formula & symmetry & system & theory & remark & result \\
\hline
YAl$_{0.25}$Lu$_{0.75}$O$_{3}$/KNbO$_{3}$ heterostructure, (001) orientation, at the in-plane lattice constant of KTaO$_{3}$ & - & - & an ML model of a dielectric-dependent hybrid with spin–orbit coupling & this method failed a lab check & band offset VBM(YAl$_{0.25}$Lu$_{0.75}$O$_{3}$) − VBM(KNbO$_{3}$) 0.22 eV \\
CrH$_{2}$O$_{4}$ & R3m, no. 160 & - & ML-r2SCAN+U & - & G-modulus 11.1 GPa \\
ordered Cd$_{0.5}$Zn$_{0.5}$I$_{2}$ & I4$_{1}$cd, no. 110 & temperature: 300 & ML-r2SCAN+rVV10 & - & isotopically pure average lattice thermal conductivity at 300 K (r2SCAN, BTE) 0.280 W m⁻¹ K⁻¹ \\
TiIr5Pd4 & Cmmm & - & ML-DFT-r2SCAN & - & ΔH$_{f}$ -0.21 eV atom⁻¹ \\
Ba$_{2}$RhNbS$_{6}$ & C2/m, no. 12 & Ba interstitial migration, ion charge: 2, path: the easiest & ML-r2SCAN on a learned potential's paths & - & migration energy ΔE$_{m}$ 1.03 eV \\
50B$_{2}$O$_{3}$-36Al$_{2}$O$_{3}$-14Y$_{2}$O$_{3}$ glass (mol%) & - & - & ML-r2SCAN+rVV10 & a learned potential made the glass & density (d) 2.98 g/cm³ \\
TiTaZn(221) & Cmme, no. 67 & - & ML-RPBE & - & RPBE ΔE$_{ads}$(*N) -2.43 eV \\
SrNbAsO$_{6}$ & P$\bar{3}$1c, no. 163 & - & ML-DFT-HSE06 & - & high-frequency dielectric constant 3.59 \\